Approximate values from a learned model for possibly hypothetical materials:

amorphous Mg44Si22Al21Sc13 oxide / an ML model of a learned potential / dens.: 2.93 g cm⁻³